Surrogate-model predictions

According to ML-estimated r2SCAN+rVV10, rhombohedral TlBiS2(0001) grown on cubic NaBr(100) has a work of separation (WoS) of 0.19 J/m^2. According to ML-estimated r2SCAN+rVV10, cubic FeRh(110) grown on cubic Mg3NF3(100) (remark: this method failed a lab check: work of separation) has a work of separation (WoS) of 1.8 J/m^2. At the ML-estimated r2SCAN+rVV10 level, orthorhombic Zr3AlN(010) grown on orthorhombic Ca2SnO4(010) (remark: this method failed a lab check: work of separation) shows a work of separation (WoS) of 4.5 J/m^2. According to ML-estimated r2SCAN+rVV10, zircon-type CaCrO4(101) grown on C54 RuAl2(111) has a work of separation (WoS) of 2.12 J/m^2. At the ML-estimated r2SCAN+rVV10 level, orthorhombic CrB(010) grown on antiferroelectric PbZrO3(011) (remark: this method failed a lab check: work of separation) shows a work of separation (WoS) of 1.67 J/m^2. According to ML-estimated r2SCAN+rVV10, Cmcm YGe3(010) on Pnnm PtGe2(110) has a work of separation (WoS) of 2.34 J/m^2. At the ML-estimated r2SCAN+rVV10 level, hexagonal La(0001) grown on cubic V3Si(111) shows a work of separation (WoS) of 2.94 J/m^2. According to ML-estimated r2SCAN+rVV10, monoclinic Ni3Sn4(001) grown on cubic NaBr(100) (remark: this method failed a lab check: work of separation) has a work of separation (WoS) of 0.36 J/m^2. According to ML-estimated r2SCAN+rVV10, hexagonal Be(0001) grown on hexagonal Tm(0001) has a work of separation (WoS) of 3.2 J/m^2. According to ML-estimated r2SCAN+rVV10, TiSi2(001) (Fddd) grown on rhombohedral KTbS2(0001) (remark: this method failed a lab check: work of separation) has a work of separation (WoS) of 0.3 J/m^2. At the ML-estimated r2SCAN+rVV10 level, tetragonal TaRu(110) grown on trigonal Sc2C(0001) shows a work of separation (WoS) of 3.53 J/m^2. At the ML-estimated r2SCAN+rVV10 level, P6/mmm ZrB2(10-11) on Cmcm Pd3S(110) shows a work of separation (WoS) of 3.59 J/m^2. At the ML-estimated r2SCAN+rVV10 level, I4/mmm MoSi2(101) on I-42d AgInSe2(110) (remark: this method failed a lab check: work of separation) shows a work of separation (WoS) of 1.36 J/m^2. According to ML-estimated r2SCAN+rVV10, hexagonal AuSn(0001) grown on cuprite Cu2O(111) (remark: this method failed a lab check: work of separation) has a work of separation (WoS) of 1.43 J/m^2. At the ML-estimated r2SCAN+rVV10 level, Pm-3n V3Sb(110) on R-3m B(11-20) (remark: this method failed a lab check: work of separation) shows a work of separation (WoS) of 5.22 J/m^2. At the ML-estimated r2SCAN+rVV10 level, cubic Fe4N(110) grown on hexagonal Mo2GaC(0001) shows a work of separation (WoS) of 4.85 J/m^2. According to ML-estimated r2SCAN+rVV10, P63/mmc Ru(10-10) on R-3m RbLuSe2(11-20) (remark: this method failed a lab check: work of separation) has a work of separation (WoS) of 1.51 J/m^2. According to ML-estimated r2SCAN+rVV10, orthorhombic NiGe(001) grown on tetragonal Zr3GeO8(001) (remark: this method failed a lab check: work of separation) has a work of separation (WoS) of 0.9 J/m^2. According to ML-estimated r2SCAN+rVV10, orthorhombic BaAg2(011) grown on trigonal Ta2C(0001) has a work of separation (WoS) of 1.97 J/m^2. At the ML-estimated r2SCAN+rVV10 level, orthorhombic RuB2(001) grown on cubic PtAl(110) shows a work of separation (WoS) of 3.9 J/m^2. At the ML-estimated r2SCAN+rVV10 level, cubic HfRu(100) grown on rutile-type RuO2(110) shows a work of separation (WoS) of 6.21 J/m^2. At the ML-estimated r2SCAN+rVV10 level, tetragonal TiGa3(112) grown on monoclinic AlGa3N4(010) [wurtzite (11-20)] (remark: this method failed a lab check: work of separation) shows a work of separation (WoS) of 2.32 J/m^2. According to ML-estimated r2SCAN+rVV10, tetragonal SrMoO4(101) grown on rhombohedral MoS2(0001) has a work of separation (WoS) of 0.33 J/m^2. According to ML-estimated r2SCAN+rVV10, tetragonal Ta5Si3(101) grown on hexagonal AgCoO2(0001) (remark: this method failed a lab check: work of separation) has a work of separation (WoS) of 3.27 J/m^2.